Machine-learning estimates, not calculations

Compound; Theory; Remark; Work of separation [J/m²]
Pd13Te3(100) grown on ThNiSn(100); surrogate r2SCAN+rVV10; this method failed a lab check: work of separation; 3
P42/n Hf3Ge(100) on P63/mmc AlTi4N3(0001); surrogate r2SCAN+rVV10; -; 3.8
BaPd(010) grown on GeS(100); surrogate r2SCAN+rVV10; this method failed a lab check: work of separation; 0.9
P42/mnm MnF2(100) on Pmmm KAuO2(010); surrogate r2SCAN+rVV10; -; 0.2
LiPb(11-20) grown on Ba2ZnN2(001); surrogate r2SCAN+rVV10; this method failed a lab check: work of separation; 0.7
trigonal SiO2(01-11) grown on trigonal GeO2(01-11); surrogate r2SCAN+rVV10; -; 2.8
Sb2Te3(0001) grown on Sr3GaN3(0001); surrogate r2SCAN+rVV10; -; 0.6
MoB2(10-14) grown on Co2Si(001); surrogate r2SCAN+rVV10; -; 4